Surrogate-model predictions

ML-r²SCAN+rVV10 predicts that triclinic CaGe₂O₅(010) deposited on tetragonal AgAuF₄(101) has a work of separation of 1.06 J/m².